| Crystal | Space group | Method | Interband ε2 (0.75 eV) |
|---|---|---|---|
| Ni$_{3}$VS$_{4}$ | I-42m | ML-r²SCAN | 27.3 |
| Hf$_{2}$MoSn | P4/mmm | ML-r²SCAN | 24.8 |